Estimates for ideal, clean interfaces

Formula, Theory, Remark, Work of separation [J m-2]
interface between Ce(001) and LaAlO3(11−20), ML-predicted r2SCAN+rVV10, this method failed a lab check: a work of adhesion's change between two substrates, 2.06
Fm-3m Cu(110) grown on C2/m Hf2Te(001), ML-predicted r2SCAN+rVV10, -, 1.85
Pnma Cr3C2(100) on P6/mmm NbB2(0001), ML-predicted r2SCAN+rVV10, -, 5.36
P4mm PbTiO3(100) grown on P-4m2 InGaP2(100) [zincblende (110)], ML-predicted r2SCAN+rVV10, -, 0.78
Fd-3m Co3O4(110) grown on I-4 BAsO4(100), ML-predicted r2SCAN+rVV10, -, 0.98
P2_1/c Co2Al9(101) grown on R-3m CsICl2(11-20), ML-predicted r2SCAN+rVV10, this method failed a lab check: work of separation, 1.38
interface between Al3Sc(111) and Ta2Si(101), ML-predicted r2SCAN+rVV10, "this method has passed no lab check, and failed one on pairs that react", 3.16
R3c BiAlO3(11-20) grown on Fm-3m HgF2(110), ML-predicted r2SCAN+rVV10, -, 1.95
I4_1md NbAs(101) grown on P4_2/mnm MgSb2O6(100), ML-predicted r2SCAN+rVV10, this method failed a lab check: work of separation, 2.58
P63/mmc Tc(10-10) on P21/c Bi2O3(010), ML-predicted r2SCAN+rVV10, this method failed a lab check: work of separation, 1.38
P6_3/mmc Pt2B(0001) grown on P2_13 PdGa(111), ML-predicted r2SCAN+rVV10, -, 3.23
P6_3/mmc Ru(0001) grown on F-43m BeTe(111)B, ML-predicted r2SCAN+rVV10, this method failed a lab check: work of separation, 1.88